Machine-learning estimates, not calculations

We ran estimated r2SCAN+rVV10 on Hf3Ge(110)/GdGaO3(001) (remark: this method failed a lab check: work of separation) and found that its work of separation is 3.24 J/m². We ran estimated r2SCAN+rVV10 on Fe3Si(110)/Al(111) and found that its work of separation is 3.35 J/m².